YAlO<sub>3</sub>(010)–Zn(0001) interface / ML-r2SCAN+rVV10 (remark: this method failed a lab check) / work of separation: 1.49 J m-2
Y<sub>12</sub>Co<sub>6</sub>Ge in Im-3, cubic, (110) facet / ML-DFT-r2SCAN / E<sub>surf</sub>: 1.20 J m-2
Ge<sub>4</sub>SeS<sub>3</sub> in P-1, triclinic, single S ↔ Se site swap, charge: 0 / ML-r2SCAN+rVV10 / site-exchange energy for two neighboring atoms: -0.05 eV
amorphous Zr54La37Ta9 oxide / ML-r2SCAN+rVV10 (remark: a learned potential made the glass) / density: 6.06 g/cm³
NdGaO3 in P63cm / ML-r2SCAN+U, with HSE06's ε∞ / static k value: 14.1
VRu<sub>7</sub> in P2/m, monoclinic / ML-DFT-r2SCAN / direction-averaged coefficient of linear thermal expansion (CLTE) at 300 K: 7.1 ×10⁻⁶ K⁻¹
HoY<sub>3</sub>V<sub>4</sub>O<sub>16</sub> in P4<sub>2</sub>/m, tetragonal / ML-r2SCAN+U / shear modulus: 61 GPa
Zr<sub>2</sub>GeSi<sub>3</sub> in Pmma, orthorhombic, neutral Zr vacancy (VZr), in the zirconium-rich limit / ML-DFT-r2SCAN / formation energy E<sub>f</sub>: 3.61 eV